Estimated by a model fitted to DFT

ML-r²SCAN+rVV10 run on Cu3Au (111) deposited on tugarinovite-structured WO2 (111) (remark: this method has passed no lab check, and failed one on pairs that react) finished: interfacial work of separation = 1.83 J/m^2